tetragonal Fe7GaSe2 in I4/mmm, no. 139 was studied in ML-DFT-r2SCAN, where its resistivity scaling figure of merit ρλ for the best axis equals 16 ×10⁻¹⁶ Ω m².
monoclinic Sc2Ga6SnGe3 in C2/m, no. 12 was studied in ML-DFT-r2SCAN, where its resistivity scaling figure of merit ρλ for the best axis equals 13 ×10⁻¹⁶ Ω m².
Within ML-DFT-r2SCAN, tetragonal V4Zn6Ga4Sn in P42/mmc, no. 131 is found to have a resistivity scaling figure of merit ρλ for the best axis of 26 ×10⁻¹⁶ Ω m².
tetragonal BaNiRhZn in I-4m2, no. 119 was studied in ML-DFT-r2SCAN, where its resistivity scaling figure of merit ρλ for the best axis equals 16 ×10⁻¹⁶ Ω m².
Within ML-DFT-r2SCAN, Cu9Ga3B4 in P-62c is found to have a resistivity scaling figure of merit ρλ for the best axis of 12 ×10⁻¹⁶ Ω m².
Within ML-DFT-r2SCAN, Sr3IrGa in Pmmn is found to have a resistivity scaling figure of merit ρλ for the best axis of 17 ×10⁻¹⁶ Ω m².
orthorhombic Zr3Sc6TaMn8Pd18 in Immm, no. 71 was studied in ML-DFT-r2SCAN, where its resistivity scaling figure of merit ρλ for the best axis equals 14 ×10⁻¹⁶ Ω m².
Within ML-DFT-r2SCAN, monoclinic Ca4Zr2Si6Ru3 in C2/m, no. 12 is found to have a resistivity scaling figure of merit ρλ for the best axis of 18 ×10⁻¹⁶ Ω m².
Within ML-DFT-r2SCAN, hexagonal Mn3ZnO in P63/mmc, no. 194 is found to have a resistivity scaling figure of merit ρλ for the best axis of 19 ×10⁻¹⁶ Ω m².
Within ML-DFT-r2SCAN, tetragonal Sc2Cu3HfGa4 in P-4m2, no. 115 is found to have a resistivity scaling figure of merit ρλ for the best axis of 13 ×10⁻¹⁶ Ω m².
tetragonal Rh14PdZn in P4/mmm, no. 123 was studied in ML-DFT-r2SCAN, where its resistivity scaling figure of merit ρλ for the best axis equals 6.1 ×10⁻¹⁶ Ω m².
rhombohedral Zr3Ga7CuAu in R-3, no. 148 was studied in ML-DFT-r2SCAN, where its resistivity scaling figure of merit ρλ for the best axis equals 18 ×10⁻¹⁶ Ω m².
monoclinic SrCa2GaPd2 in C2/m, no. 12 was studied in ML-DFT-r2SCAN, where its resistivity scaling figure of merit ρλ for the best axis equals 18 ×10⁻¹⁶ Ω m².
Within ML-DFT-r2SCAN, tetragonal LaPdCuNb2 in I-4m2, no. 119 is found to have a resistivity scaling figure of merit ρλ for the best axis of 11 ×10⁻¹⁶ Ω m².
Within ML-DFT-r2SCAN, rhombohedral Hf4Zn3Rh in R3m, no. 160 is found to have a resistivity scaling figure of merit ρλ for the best axis of 22 ×10⁻¹⁶ Ω m².
Within ML-DFT-r2SCAN, Pt2GaBi in P21/m is found to have a resistivity scaling figure of merit ρλ for the best axis of 11 ×10⁻¹⁶ Ω m².